# Estimates from a network trained on simulations for possibly hypothetical materials

When Pd(001) on TaSi2(10−11) (C40 structure) is calculated with ML-r2SCAN+rVV10 (remark: this method failed a lab check), the work of interfacial separation per unit area is 4.53 J/m2.
We ran ML-r2SCAN+rVV10 on the Ir(001)/N-terminated MoN(11−20) interface (remark: this method failed a lab check) and found that its work of interfacial separation per unit area is 3.11 J/m2.
When Pd(111) on Ca-ended CaZrO3(010) (orthorhombic perovskite structure) is calculated with ML-r2SCAN+rVV10 (remark: this method failed a lab check), the work of interfacial separation per unit area is 1.28 J/m2.
When Os(0001) on B-ended MgB2(10−14) (aluminium diboride structure) is calculated with ML-r2SCAN+rVV10 (remark: this method failed a lab check), the work of interfacial separation per unit area is 3.56 J/m2.
When the K(110)/MoSi2(110) interface is calculated with ML-r2SCAN+rVV10 (remark: this method failed a lab check), the work of interfacial separation per unit area is 0.92 J/m2.
When the CuZn(110)/anatase-type TiO2(001) interface is calculated with ML-r2SCAN+rVV10 (remark: this method failed a lab check), the work of interfacial separation per unit area is 0.90 J/m2.
We ran ML-r2SCAN+rVV10 on the CuZn(110)/IrO2(110) interface (remark: this method failed a lab check) and found that its work of interfacial separation per unit area is 2.44 J/m2.
When the V(110)/BeAl2O4(100) interface is calculated with ML-r2SCAN+rVV10 (remark: this method failed a lab check), the work of interfacial separation per unit area is 2.24 J/m2.
When CuAu(101) on Ga-ended Ti2GaC(0001) (211 MAX structure) is calculated with ML-r2SCAN+rVV10 (remark: this method failed a lab check), the work of interfacial separation per unit area is 2.70 J/m2.
When Cd(0001) on OsO2(110) (rutile structure) is calculated with ML-r2SCAN+rVV10 (remark: this method failed a lab check), the work of interfacial separation per unit area is 1.55 J/m2.
We ran ML-r2SCAN+rVV10 on the TiAl(101)/Al-terminated Ta2AlC(0001) interface (remark: this method failed a lab check) and found that its work of interfacial separation per unit area is 3.37 J/m2.
We ran ML-r2SCAN+rVV10 on the Nb(110)/WC-terminated W2C(110) interface (remark: this method failed a lab check) and found that its work of interfacial separation per unit area is 4.95 J/m2.
We ran ML-r2SCAN+rVV10 on the Cd(0001)/tetragonal zirconia-type HfO2(001) interface (remark: this method failed a lab check) and found that its work of interfacial separation per unit area is 0.46 J/m2.
When the Ce(111)/InTaO4(010) interface is calculated with ML-r2SCAN+rVV10 (remark: this method failed a lab check), the work of interfacial separation per unit area is 2.66 J/m2.
We ran ML-r2SCAN+rVV10 on the Al(111)/PbF2(110) interface (remark: this method failed a lab check) and found that its work of interfacial separation per unit area is 0.66 J/m2.
When the RuAl(110)/N-terminated Ta2N(11−21) interface is calculated with ML-r2SCAN+rVV10 (remark: this method failed a lab check), the work of interfacial separation per unit area is 3.17 J/m2.
We ran ML-r2SCAN+rVV10 on the Rh(001)/Ta2O5(100) interface (remark: this method failed a lab check) and found that its work of interfacial separation per unit area is 1.55 J/m2.
We ran ML-r2SCAN+rVV10 on the Zn(0001)/TiN(110) interface (remark: this method failed a lab check) and found that its work of interfacial separation per unit area is 2.18 J/m2.
We ran ML-r2SCAN+rVV10 on the Ni(111)/Ta2C(01−11) interface (remark: this method failed a lab check) and found that its work of interfacial separation per unit area is 4.34 J/m2.
We ran ML-r2SCAN+rVV10 on the Ru(0001)/NiGe(210) interface (remark: this method failed a lab check) and found that its work of interfacial separation per unit area is 3.40 J/m2.
When Mo(110) on ZrSi(111) (FeB structure) is calculated with ML-r2SCAN+rVV10 (remark: this method failed a lab check), the work of interfacial separation per unit area is 4.05 J/m2.
When the Cd(0001)/β-silicon nitride-type Si3N4(0001) interface is calculated with ML-r2SCAN+rVV10 (remark: this method failed a lab check), the work of interfacial separation per unit area is 0.79 J/m2.
When Pb(111) on WO3(001) (monoclinic tungsten trioxide structure) is calculated with ML-r2SCAN+rVV10 (remark: this method failed a lab check), the work of interfacial separation per unit area is 0.57 J/m2.
When the Ca(111)/MoC(10−10) interface is calculated with ML-r2SCAN+rVV10 (remark: this method failed a lab check), the work of interfacial separation per unit area is 2.81 J/m2.